Estimated by a model fitted to DFT

{"compound": "film of TaRu(111) on Ni3Sn4(001)", "method": "ML-estimated r2SCAN+rVV10", "interface separation energy [J m-2]": 3.43}
{"compound": "film of ε-GaSe(0001) on Ca4P2O(001)", "method": "ML-estimated r2SCAN+rVV10", "interface separation energy [J m-2]": 0.37}